Machine-learning estimates, not calculations

With ML-estimated r2SCAN+rVV10, we obtain for a CuZn (110) coating on Ni2Si (101) (remark: this method has passed no lab check, and failed one on pairs that react) a work of interfacial separation per unit area of 3.1 J m-2.

With ML-estimated r2SCAN+rVV10, we obtain for TaN (10-10) [P-62m] deposited on Gd2BiO2 (001) [I4/mmm] an interface separation energy of 3.23 J m-2.

With ML-estimated r2SCAN+rVV10, we obtain for Nb (110) [Im-3m] deposited on TiAl3 (112) [I4/mmm] an interface separation energy of 3.72 J m-2.

With ML-estimated r2SCAN+rVV10, we obtain for CuAu3 (111) [Pm-3m] deposited on BaTiO3 (100) [P4mm] (remark: this method failed a lab check: work of separation) an interface separation energy of 0.9 J m-2.

Calculations on Mo5Si3 (110) [I4/mcm] deposited on SrCl2 (111) [Fm-3m] with ML-estimated r2SCAN+rVV10 (remark: this method failed a lab check: work of separation) yield an interface separation energy of 0.72 J m-2.

Calculations on Na (100) [Im-3m] deposited on TaNi2 (001) [I4/mmm] with ML-estimated r2SCAN+rVV10 yield an interface separation energy of 1.8 J m-2.

Calculations on Fm-3m TiN(100) on Pm-3m ZrRu(110) with ML-estimated r2SCAN+rVV10 yield an interface separation energy of 2.39 J m-2.

With ML-estimated r2SCAN+rVV10, we obtain for InBi (001) [P4/nmm] deposited on InTe (100) [Fm-3m] an interface separation energy of 0.4 J m-2.